A fitted model's guesses (not simulated directly)

Within an ML model of a dielectric-dependent hybrid + SOC, Ca<sub>0.5</sub>Pb<sub>0.5</sub>HfO<sub>3</sub>/PbHfO<sub>3</sub>, strained to SrTi<sub>0.75</sub>Ge<sub>0.25</sub>O<sub>3</sub> (001) (remark: this method failed a lab check) is found to have an electron barrier from the first layer into the second of -1.53 eV.

SrZr<sub>0.75</sub>Sn<sub>0.25</sub>O<sub>3</sub>/KNbO<sub>3</sub>, strained to LaScO<sub>3</sub> (001) was studied in an ML model of a dielectric-dependent hybrid + SOC (remark: this method failed a lab check), where its electron barrier from the first layer into the second equals -2.86 eV.

Within an ML model of a dielectric-dependent hybrid + SOC, β-Al<sub>0.25</sub>In<sub>0.5</sub>Ga<sub>1.25</sub>O<sub>3</sub>/β-Al<sub>1.5</sub>Ga<sub>0.5</sub>O<sub>3</sub>, strained to β-Al<sub>0.5</sub>Ga<sub>1.5</sub>O<sub>3</sub> (−201) (remark: this method failed a lab check) is found to have an electron barrier from the first layer into the second of 1.35 eV.

Within an ML model of a dielectric-dependent hybrid + SOC, β-Al<sub>0.75</sub>Ga<sub>1.25</sub>O<sub>3</sub>/β-AlIn<sub>0.5</sub>Ga<sub>0.5</sub>O<sub>3</sub>, strained to β-AlIn<sub>0.25</sub>Ga<sub>0.75</sub>O<sub>3</sub> (−201) (remark: this method failed a lab check) is found to have an electron barrier from the first layer into the second of -0.29 eV.